crystal; symmetry; case; method; remark; result
GaHfO₆W; #102; -; ML-r2SCAN+U; without LO-TO splitting; highest phonon wavenumber at q = 0 (without LO–TO splitting) 853 1/cm
LiMg₃ (101̄0) surface; #185; -; ML-r²SCAN; -; surface energy σ 0.65 J/m^2
Sm₂Te₅; #63; -; ML-HSE; 4f levels left out; predicted energy gap 0.00 eV
BHO₄Zn₂; #4; -; ML-r2SCAN+rVV10; -; electron effective mass 0.48 m0
Cs2MgTe2; Cmc21; -; ML-r2SCAN+rVV10; -; electron effective mass 0.28 m0
CuF₆LiSr; #149; F self-interstitial (Fᵢ); ML-HSE; further charges may be stable; (0/+1) CTL above the VBM 1.04 eV
face-centered cubic Ag (100)/trigonal Se (101̄0) Schottky contact; -; -; ML-r2SCAN+rVV10 with HSE06 band edges; this method failed a lab check; φBn 0.74 eV
amorphous Si₀.₆₂Sr₀.₁₇B₀.₁₄Ge₀.₀₇O₁.₇₆; -; -; ML-r2SCAN+rVV10; a learned potential made the glass; mass density 2.79 g/cc
B₂₂P₃Se₄; #164; Re dopant on a P site (Re_{P}); ML-r2SCAN+rVV10 with HSE06 band edges; further charges may be stable; (0/+1) CTL above the VBM 1.03 eV
tetragonal NbP (001)/orthorhombic InVO₄ (011) Schottky contact; -; -; ML-r2SCAN+rVV10 with HSE06 band edges; this method failed a lab check; φBn 0.97 eV
NiTe₂U; #129; -; ML-r²SCAN; -; formation energy per atom -0.68 eV per atom
Cr₂CsLaO₇S; #2; -; ML-r²SCAN; -; predicted energy gap 1.71 eV